Output of a DFT surrogate for known or invented materials (not first-principles results)

When a (111)-oriented surface of CaMg$_{4}$Zn$_{2}$ (Cmmm) is calculated with ML-r2SCAN, the electron work function is 3.63 eV.

We ran ML-r²SCAN+rVV10 on amorphous Si63Mg21Zr16 oxide (remark: a learned potential made the glass) and found that its dens. is 2.96 g/cc.

We ran ML-r²SCAN with HSE06 band edges on a Ba antisite on the Lu site in Ba$_{2}$Lu(CO$_{3}$)$_{2}$F$_{3}$ (Pbcn) (remark: further charges may be stable) and found that its (-/0) acceptor level above the valence band is 1.74 eV.

When Pm-3m BaZrO3(100) on R3c BiAlO3(11-20) is calculated with ML-r²SCAN+rVV10 with HSE06 band edges, the hole barrier from BaZrO$_{3}$ into BiAlO$_{3}$ is 0.08 eV.

When Ti$_{8}$Te$_{5}$Se$_{5}$ (Imm2) is calculated with ML-r²SCAN+rVV10, the predicted bandgap is 0.00 eV.

When amorphous Al48Mg24Sc23S5 oxide is calculated with ML-r2SCAN (remark: a learned potential made the glass), the ΔE$_{form}$ is -3.19 eV per atom.

When Tb on Mg's site in Mg5Se4S (Immm) is calculated with ML-HSE06 (remark: further charges may be stable; 4f levels left out), the (0/+) donor level above the valence band is 2.71 eV.

We ran ML-r²SCAN+rVV10, from the Fermi surface on Sr$_{2}$LaSe$_{3}$ (C2/m) and found that its average Drude plasma frequency is 3.20 eV.

We ran ML-LDA on AcS (Fm$\bar{3}$m) and found that its G-modulus is 38.1 GPa.

When amorphous La-Al-Sr-O-N (cation ratio La:Al:Sr = 49:33:18, N/(N+O) = 0.19) is calculated with ML-r²SCAN with HSE06's shift (remark: a learned potential made the glass; this method failed a lab check), the predicted Tauc-plot optical bandgap is 3.58 eV.

We ran ML-r2SCAN on CaAl5GaCO8 (Pnma) and found that its B$_{0}$ is 179 GPa.

When Zr on La's site in La2MgGeO6 (R-3) is calculated with ML-DD-RSH-CAM (remark: further charges may be stable), the (-/0) acceptor level above the valence band is 6.40 eV.

We ran ML-r2SCAN on MoPdPt (Pmmn) and found that its G-modulus is 118 GPa.

When AgAlTe$_{2}$(101)/SrCaGe(001), coincidence cell 2 is calculated with ML-r²SCAN+rVV10 (remark: this method failed a lab check), the interfacial work of separation is 1.13 J/m^2.

We ran ML-r²SCAN+rVV10 with HSE06 band edges on I-42m Ag2BaGeS4(110) on Fm-3m SrS(100) and found that its hole barrier from Ag$_{2}$BaGeS$_{4}$ into SrS is 1.22 eV.

We ran ML-HSE06 with spin–orbit coupling on the AlGaSb (Al content 87.5%)/AlGaSb (Al content 50%) heterojunction (substrate: InAs(001)) (remark: this method failed a lab check) and found that its electron barrier from Al$_{0.875}$Ga$_{0.125}$Sb into Al$_{0.5}$Ga$_{0.5}$Sb is -0.02 eV.